Estimates, from a fitted model

For each compound: ML-estimated work function [electronvolts]; ML-estimated formation enthalpy [eV/atom]; ML-estimated highest phonon frequency [THz]
Sr₀.₇₈La₀.₂₂B₆, 2.62 -0.45 36.1
ordered AgGaTe₁.₅Se₀.₅, 4.94 -0.36 6.91
NaPbSeF, 4.27 -1.6 8.10
SiNi₀.₆Pd₁.₄, 4.78 -0.62 12.0
Sn₆Mg, 4.21 -0.10 5.14
Si₂Pd, 4.73 -0.33 10.8
MnGeS₃, 5.29 -0.71 12.8
CuCsSeF, 3.54 -1.5 9.88
P₀.₉₉Sb₀.₀₁, 4.27 -0.02 14.5
CuGa₀.₉In₀.₁S₂, 5.38 -0.73 11.2
TaHg, 4.47 0.11 4.87
CoBa (P6₃/mmc), 2.29 0.10 8.03
CoB₂, 5.13 -0.19 26.6
B₂ClH₂N₃Zn, 5.08 -0.8 104
SeH₂, 4.61 -0.06 92.3
Bi₃Mg₃K₃P, 3.18 -0.55 8.82
CuAs(GeSe3)2, 5.41 -0.27 9.15
SbSnBr (P3m1), 4.71 -0.43 5.19
Sm₈Te, 2.93 -0.39 3.91
Zr₆Sr, 3.14 -0.01 6.09
LiN, 3.71 -0.33 38.2
CdH12C2Br4N6, 5.05 -0.32 105
Sn₄Br, 4.27 -0.30 3.98
SnNaS₂, 3.97 -0.9 8.64
Co₄ZrAs₂, 4.46 -0.52 9.20
PrSm₃S₆, 4.41 -2.4 9.92
FeV₂, 4.28 -0.12 9.71
Y0.95Sm0.05, 3.10 -0.07 4.63
CrPSe4, 4.92 -0.40 14.6
Ru₂Ta, 4.66 -0.21 7.47
Ta0.25Nb0.75Ge0.91, 4.43 -0.46 9.52
Na2Ca2Mn3As4, 2.99 -0.79 8.21